Machine-learned estimates follow: all values approximate what the named method would give, and none is a calculation or measurement. Some random noise has been added.

Within the estimated HSE06 approximation, the binding energy (positive if they attract) (between neutral defects) for a complex of an interstitial Ta atom and an interstitial F atom (Ta_i–F_i) in zinc blende SiGe (modeled as an ordered alloy) takes the value 1.1 eV.
The estimated HSE06 prediction for the binding energy Eb for neutral defects (energy released on pairing) of O on Si's site next to interstitial vanadium in diamond cubic Si (Fd-3m) is 2.31 eV.
We report the estimated HSE06 binding energy (positive if they attract) (between neutral defects) for an interstitial zirconium atom complexed with a substitutional yttrium impurity in diamond cubic Si as 2.22 eV.
For a complex of one vacancy and one P and two C on adjoining lattice sites in diamond-cubic Ge (#227), estimated HSE06 gives the total association energy (energy released when the vacancy and all dopants come together, all species neutral) as 2.1 eV.
Next is the S2Zn2V complex in diamond cubic Si (Fd3̄m, cubic) (remark: all defects neutral), where estimated HSE06 puts the total cluster binding energy at about 9.0 eV.
Within the estimated HSE06 approximation, the binding energy (positive if they attract) (between neutral defects) for the carbon-manganese pair (C_Ge–Mnᵢ) in zinc blende SiGe (alloy in an ordered configuration) takes the value about 0.6 eV.
Estimated HSE06 predicts the binding energy (positive if they attract) (between neutral defects) for Ta substituting for Ge neighboring Re substituting for Si in zinc-blende SiGe (alloy with ordered site occupancy) to be about 2.45 eV.
Next is Se on Ge's site next to interstitial Nb in diamond-cubic Ge (Fd-3m), where estimated HSE06 puts the binding energy (positive if they attract) (between neutral defects) at 1.6 eV.
Estimated pair binding energy (isolated defects minus complex) for neutral pair from neutral constituents for a Fe<sub>Si</sub>-In<sub>Ge</sub> pair in zinc-blende Si<sub>0.5</sub>Ge<sub>0.5</sub> (F-43m, #216, ordered alloy structure) (estimated HSE06): about 0.31 eV.
The binding energy of the complex for neutral pair from neutral constituents (energy released on pairing) obtained with estimated HSE06 for a pair made of a carbon substitutional on germanium and a phosphorus substitutional on germanium in zinc-blende Si0.5Ge0.5 (F-43m, ordered alloy structure) is -0.02 eV.
Method: estimated HSE06; property: binding energy (positive if they attract) (between neutral defects); structure: Ga on Si's site next to interstitial N in zinc-blende SiGe (F-43m, an ordered alloy); value: 0.8 eV.
With the estimated HSE06 functional, the binding energy (positive if they attract) (between neutral defects) for Sr on Ge's site next to Zr on Ge's site in diamond-cubic Ge (Fd-3m) works out to about 2.4 eV.
Based on estimated HSE06, the binding energy (positive if they attract) (between neutral defects) for a Co–Mn defect pair (Co_i–Mn_Ge) in Ge is estimated at 1.7 eV.
Q: What is the estimated HSE06 trapping energy (energy released when the neutral cluster binds one more neutral interstitial) for a vacancy with four B on neighbouring lattice sites in diamond-cubic Ge (Fd3̄m, no. 227) after capturing interstitial W? A: 4.7 eV.
